# Approximate values from a learned model for possibly hypothetical materials

ML-r²SCAN with HSE06 band edges run on PtScSb (F-43m), Ge(Sb) defect, at the allowed chemical potentials that minimize its formation energy (remark: further charges may be stable) finished: defect formation energy E^f for a mid-gap Fermi level = -0.39 eV
ML-r²SCAN with HSE06 band edges run on lithium orthoantimonate (P2/c), N(O) defect, at the allowed chemical potentials that minimize its formation energy (remark: further charges may be stable) finished: defect formation energy E^f for a mid-gap Fermi level = 2.98 eV
ML-r²SCAN+rVV10 with HSE06 band edges run on InAl9Sb2Te18 (P-31c), H(i) defect, at the allowed chemical potentials that minimize its formation energy (remark: further charges may be stable) finished: defect formation energy E^f for a mid-gap Fermi level = 1.22 eV
an ML model of the study of a defect (r²SCAN, against HSE06's band edges) run on NbAl31O48 (R3), Mg(i) defect (remark: further charges may be stable) finished: defect formation energy at mid-gap under the most favorable growth conditions = 4.05 eV
an ML model of the study of a defect (r²SCAN, against HSE06's band edges) run on In2CaP2 (P-6m2), Sn(i) defect (remark: further charges may be stable) finished: defect formation energy at mid-gap under the most favorable growth conditions = 3.00 eV
ML-r²SCAN+rVV10 with HSE06 band edges run on AgCaSbTe3 (P2_1/m), Ce(Ca) defect, at the allowed chemical potentials that minimize its formation energy (remark: further charges may be stable) finished: defect formation energy E^f for a mid-gap Fermi level = 0.37 eV
ML-r²SCAN with HSE06 band edges run on Cu2LiAsS4 (I-42m), Si(As) defect, at the allowed chemical potentials that minimize its formation energy (remark: further charges may be stable) finished: defect formation energy E^f for a mid-gap Fermi level = 0.06 eV
an ML model of the study of a defect (r²SCAN, against HSE06's band edges) run on Sm3Cu3Sb4 (I-43d), interstitial H (remark: further charges may be stable) finished: defect formation energy at mid-gap under the most favorable growth conditions = 1.47 eV
ML-r²SCAN with HSE06 band edges run on Sb3O4F (P2_1/c), V(O) defect, at the allowed chemical potentials that minimize its formation energy (remark: further charges may be stable) finished: defect formation energy E^f for a mid-gap Fermi level = 1.29 eV
ML-r²SCAN with HSE06 band edges run on AgHg2GaS4 (I-42m), Ga on Hg's site, in the growth that favours it most (remark: further charges may be stable) finished: defect formation energy E^f for a mid-gap Fermi level = -0.33 eV
ML-r²SCAN with HSE06 band edges run on Ca4SrO5 (C2/m), Li(Sr) defect, at the allowed chemical potentials that minimize its formation energy (remark: further charges may be stable) finished: defect formation energy E^f for a mid-gap Fermi level = -0.16 eV
ML-r²SCAN+rVV10 with HSE06 band edges run on scandium oxyfluoride (Pmmn), Mn(Sc) defect, at the allowed chemical potentials that minimize its formation energy (remark: further charges may be stable) finished: defect formation energy E^f for a mid-gap Fermi level = 0.50 eV